Surrogate-model predictions

ferroelectric orthorhombic HfO2, C substituting for Hf as a nearest neighbour of the Ta-on-Hf substitution | estimated HSE06 | binding energy (positive if they attract) (C_Hf(-2) + Ta_Hf(-1) → C_Hf–Ta_Hf(-3)): 1.15 eV
hexagonal GaN, Sn-on-Ga substitution as a nearest neighbour of In on the Ga sublattice | surrogate HSE06 | complex binding energy for total charge +1: -0.02 eV
sinoite (Si2N2O), silver in place of one silicon atom paired with carbon replacing a nitrogen atom | surrogate HSE06 | binding energy when E_F lies at the conduction band's bottom: -1.95 eV
rock-salt MgO, extra Co atom between lattice sites adjacent to Ti substituting for Mg | surrogate HSE06 | binding energy of the +1 complex: 0.53 eV
C-type Y2O3, substitutional C on the O sublattice next to interstitial Co | ML-HSE06 | fixed-charge binding energy for C_O(+4) + Co_i(+1) → C_O–Co_i(+5): -0.54 eV
wurtzite ZnO, C-on-O substitution directly beside a single In atom replacing Zn | ML-estimated HSE06 | binding energy (positive if they attract) (C_O(+4) + In_Zn(+1) → C_O–In_Zn(+5)): -1.47 eV
anatase TiO2, nearest-neighbour pair of a single Ag atom replacing Ti and one P atom in place of a host O atom | surrogate HSE06 | energy gain upon Ag_Ti(-1) + P_O(+7) → Ag_Ti–P_O(+6): 1.88 eV
Hf0.5Zr0.5O2 in hafnia's polar orthorhombic form, with Hf and Zr in alternate (001) planes, Ti_Zr substitution beside gallium substituting for hafnium | estimated HSE06 | binding energy (positive if they attract) (Ga_Hf(-1) + Ti_Zr(-2) → Ga_Hf–Ti_Zr(-3)): -0.12 eV
wurtzite AlN, C on N's site next to Fe on Al's site | ML-HSE06 | binding energy (attraction positive) for C_N(+4) + Fe_Al(0) → C_N–Fe_Al(+4): 1.75 eV
bixbyite In2O3 (Ia-3), Ca_In-Ta_In complex | ML-estimated HSE06 | pair binding energy for a Fermi level at the host's own trapped hole's level: 0.25 eV
2H-MoS2, Ni at an interstitial site in the first coordination shell of a single Mo atom replacing S | estimated HSE06 | complex binding energy, Mo_S(0) + Ni_i(0) → Mo_S–Ni_i(0): 0.21 eV
tetragonal rutile SnO2, Ga on Sn's site next to Mg on Sn's site | estimated HSE06 | reaction energy gain for Ga_Sn(-1) + Mg_Sn(0) → Ga_Sn–Mg_Sn(-1): 0.72 eV